Approximate values from a learned model for possibly hypothetical materials.

With an ML model of the study of adsorption in HSE06+D4 (starting from r2SCAN's structures), we obtain for a (120)-oriented BaLu$_{2}$MgGa$_{2}$O$_{8}$ surface (P-1, no. 2) an energy of adsorption of fluorine from D4-corrected HSE06 of 0.05 eV.
Calculations on the (20-1) face of La$_{8}$Zn$_{2}$Si (lanthanum zinc silicide) (C2/m, no. 12) with ML-r2SCAN yield an adsorption energy E$_{ads}$ of O at the r2SCAN level of -3.35 eV.
Calculations on a (111)-oriented Na$_{8}$GeSb$_{4}$ surface (Fd-3m, no. 227) with an ML model of the study of adsorption in HSE06 (starting from r2SCAN+rVV10's structures) yield a CO adsorption energy (HSE06) of -0.21 eV.
With an ML model of the study of adsorption in HSE06 (starting from r2SCAN's structures), we obtain for a (10-10)-oriented GaTi$_{3}$C$_{2}$ MAX phase surface a DFT-HSE06 adsorption energy of atomic sulfur of -2.54 eV.
Calculations on the (0001) face of SrMo$_{3}$Ge$_{2}$ (strontium molybdenum germanide) (P6/mmm, no. 191) with ML-RPBE yield a *CH$_{3}$ adsorption energy ΔE from RPBE of 0.27 eV.
Calculations on the (001) face of NiOsO$_{4}$ (nickel osmium oxide) (Cmmm, no. 65) with an ML model of the study of adsorption in HSE06 (starting from r2SCAN's structures) yield a DFT-HSE06 adsorption energy of atomic hydrogen of -1.26 eV.
With an ML model of the study of adsorption in HSE06 (starting from r2SCAN's structures), we obtain for the (10-3) face of Ti$_{11}$Se$_{16}$ (titanium selenide) (P-1, no. 2) a DFT-HSE06 adsorption energy of atomic oxygen of -0.71 eV.
Calculations on a (111)-oriented La$_{4}$Si$_{6}$Bi$_{2}$PdPt$_{2}$ surface (Fmmm, no. 69) with ML-r2SCAN yield an adsorption energy E$_{ads}$ of O at the r2SCAN level of -1.72 eV.
Calculations on a (0001)-oriented intermetallic Mg$_{13}$Ag$_{3}$ surface (P-6m2, no. 187) with an ML model of the study of adsorption in HSE06 (starting from r2SCAN's structures) yield a CO adsorption energy (HSE06) of -0.40 eV.
Calculations on the (10-11) face of TcN (technetium nitride) (R-3m, no. 166) with ML-RPBE yield a RPBE ΔE$_{ads}$(*O) of -0.35 eV.
Calculations on a (111)-oriented intermetallic UNi$_{4}$Ir surface (F-43m, no. 216) with ML-r2SCAN yield an adsorption energy E$_{ads}$ of S at the r2SCAN level of -2.64 eV.
With ML-RPBE, we obtain for the (221) face of LaY$_{2}$ScO (lanthanum yttrium scandium oxide) (P4/mmm, no. 123) a RPBE ΔE$_{ads}$(*O) of -3.49 eV.
With ML-RPBE, we obtain for the (101) face of CaNi$_{3}$Se$_{4}$ (calcium nickel selenide) (P2/m, no. 10) a RPBE ΔE$_{ads}$(*C) of 3.84 eV.
With ML-RPBE, we obtain for the (110) surface of CaMgAgZn (F-43m) a *CO adsorption energy ΔE from RPBE of -0.55 eV.
With ML-r2SCAN, we obtain for the (100) face of TiRuO$_{4}$ (titanium ruthenium oxide) (Cmmm, no. 65) a NH$_{3}$ adsorption energy using the regularized-restored SCAN (r²SCAN) functional of -1.47 eV.
Calculations on the (115) surface of Fe15HfGe4 (P4/mmm) with ML-r2SCAN yield an adsorption energy E$_{ads}$ of H at the r2SCAN level of -1.02 eV.
With an ML model of the study of adsorption in HSE06 (starting from r2SCAN+rVV10's structures), we obtain for the (001) face of TaUN (tantalum uranium nitride) (P4/nmm, no. 129) a DFT-HSE06 adsorption energy of atomic oxygen of -1.05 eV.
With an ML model of the study of adsorption in HSE06 (starting from r2SCAN's structures), we obtain for the (111) face of SrPt$_{2}$Si (strontium platinum silicide) (Pnnm, no. 58) a DFT-HSE06 adsorption energy of atomic sulfur of -1.76 eV.
Calculations on a (100)-oriented LiPoO$_{2}$Br surface (P2$_{1}$/m, no. 11) with an ML model of the study of adsorption in HSE06 (starting from r2SCAN+rVV10's structures) yield a DFT-HSE06 adsorption energy of atomic oxygen of 3.55 eV.
With ML-r2SCAN, we obtain for a (10-10)-oriented MAX-phase V$_{2}$GaC surface an adsorption energy E$_{ads}$ of H at the r2SCAN level of -0.34 eV.
With an ML model of the study of adsorption in HSE06+D4 (starting from r2SCAN's structures), we obtain for the (112) surface of Pd4Se (P-421c) an energy of adsorption of carbon from D4-corrected HSE06 of 2.03 eV.
With ML-RPBE, we obtain for a (113)-oriented intermetallic La$_{4}$AgAl surface (P4/mmm, no. 123) a RPBE ΔE$_{ads}$(*H) of -0.73 eV.
Calculations on the (20-21) surface of YNi4As2 (P-62m) with ML-RPBE yield a RPBE ΔE$_{ads}$(*H) of -0.68 eV.
With ML-r2SCAN, we obtain for a (041)-oriented intermetallic Tl$_{5}$Pb surface (Cmmm, no. 65) an adsorption energy E$_{ads}$ of H at the r2SCAN level of 0.48 eV.